Surrogate-model predictions

compound & theory & remark & ideal work of separation [J/m^2] \\
\hline
I-42d CuBSe2(110) on R-3 BaSnF6(01-12) & ML-predicted r2SCAN+rVV10 & - & 0.35 \\
tetragonal tin(101) with an α-Al(110) overlayer & ML-predicted r2SCAN+rVV10 & - & 1.28 \\
cubic Sc$_3$InN(111) with a Cu3Au-type VIr$_3$(111) overlayer & ML-predicted r2SCAN+rVV10 & - & 4.49 \\
monoclinic Nb$_2$Se(001) with a face-centered cubic lead(100) overlayer & ML-predicted r2SCAN+rVV10 & - & 0.84 \\
body-centered cubic molybdenum(110) with a tetragonal Zr$_5$Te$_4$(100) overlayer & ML-predicted r2SCAN+rVV10 & - & 1.93 \\
tetragonal V$_3$B$_2$(201) with a face-centered cubic gold(110) overlayer & ML-predicted r2SCAN+rVV10 & - & 3.26 \\
Ga-terminated Ti$_2$GaC(0001) (211 MAX structure) covered by cadmium(0001) & ML-predicted r2SCAN+rVV10 & this method has passed no lab check, and failed one on pairs that react & 1.46 \\
cubic gallium antimonide (110) with a t-HfO$_2$(001) overlayer & ML-predicted r2SCAN+rVV10 & - & 0.51 \\
Ga(010) on BaO-ended BaSnO3(001) (cubic perovskite structure) & ML-predicted r2SCAN+rVV10 & this method failed a lab check: a work of adhesion's change between two substrates & 0.93 \\
trigonal IrGe$_4$(0001) with a Fe2P-type palladium silicide (0001) overlayer & ML-predicted r2SCAN+rVV10 & - & 3.12 \\
β-BiF$_3$(010) with a hexagonal titanium monoselenide (10$\bar{1}$0) overlayer & ML-predicted r2SCAN+rVV10 & this method failed a lab check: work of separation & 0.9 \\
Fm-3m Ag(100) on P63/mcm Zr5Al3C(0001) & ML-predicted r2SCAN+rVV10 & - & 2.57 \\
cubic hafnium dodecaboride (100) with a B2 NdHg(100) overlayer & ML-predicted r2SCAN+rVV10 & - & 3.91 \\
pyrochlore bismuth ruthenate (111) with a rhombohedral diyttrium carbide (0001) overlayer & ML-predicted r2SCAN+rVV10 & - & 5.47 \\
P42/mnm CrO2(110) on Pm-3m TbHg(110) & ML-predicted r2SCAN+rVV10 & - & 3.59 \\
cubic lanthanum aluminate (110) with a cubic TiIr$_3$(110) overlayer & ML-predicted r2SCAN+rVV10 & this method failed a lab check: work of separation & 2.48 \\
orthorhombic bismuth indate (100) with a B3 beryllium telluride (110) overlayer & ML-predicted r2SCAN+rVV10 & - & 1.65 \\
hexagonal cadmium(10$\bar{1}$0) with a cubic YIr$_2$(110) overlayer & ML-predicted r2SCAN+rVV10 & - & 2.98 \\
L12 VRh$_3$(110) with an α-W(111) overlayer & ML-predicted r2SCAN+rVV10 & - & 6.07 \\
high-temperature barium metasilicate (001) with an orthorhombic InGaN$_2$(110) [wurtzite (10-10)] overlayer & ML-predicted r2SCAN+rVV10 & - & 1.41 \\
rhombohedral LiRhO$_2$(10$\bar{1}$4) with a B1 potassium fluoride (100) overlayer & ML-predicted r2SCAN+rVV10 & - & 0.58 \\
cubic Mo$_3$Ge(100) with a cubic titanium carbide (100) overlayer & ML-predicted r2SCAN+rVV10 & - & 3.08 \\
hexagonal PtSn(10$\bar{1}$0) with a tetragonal VNi$_3$(101) overlayer & ML-predicted r2SCAN+rVV10 & - & 3.38 \\
Cmce CoGe2(201) on Fm-3m Rh(110) & ML-predicted r2SCAN+rVV10 & - & 4.05 \\
tetragonal dimolybdenum nitride (001) with a cubic ruthenium aluminide (110) overlayer & ML-predicted r2SCAN+rVV10 & - & 3.87 \\
tetragonal thorium oxyselenide (001) with an orthorhombic tetraindium triselenide (010) overlayer & ML-predicted r2SCAN+rVV10 & - & 0.36 \\
Si-terminated lanthanum oxyorthosilicate (010) (X1 oxyorthosilicate structure) covered by Cu$_3$Au(111) & ML-predicted r2SCAN+rVV10 & this method failed a lab check: a work of adhesion's change between two substrates & 0.84 \\
tetragonal CuAu(101) with a cubic PdCu$_3$(100) overlayer & ML-predicted r2SCAN+rVV10 & - & 3.06 \\
orthorhombic iron diselenide (101) with a CrSi2-type niobium digermanide (0001) overlayer & ML-predicted r2SCAN+rVV10 & this method failed a lab check: work of separation & 1.58 \\
rhombohedral Pd$_{20}$Te$_7$(01$\bar{1}$2) with a cubic ZrRh$_3$(100) overlayer & ML-predicted r2SCAN+rVV10 & - & 3.54 \\
hexagonal hafnium diboride (0001) with a hexagonal Zr$_5$Si$_3$(10$\bar{1}$0) overlayer & ML-predicted r2SCAN+rVV10 & - & 5.03 \\
hexagonal zinc sulfide (0001)A [4H polytype] with a face-centered cubic platinum(111) overlayer & ML-predicted r2SCAN+rVV10 & this method failed a lab check: work of separation & 2.2 \\